# Values estimated by a neural network (not simulated directly)

[ML-RPBE] LiU3S4 (1 0 0) (space group I4/mmm, tetragonal): adsorption energy of O by RPBE = -1.55 eV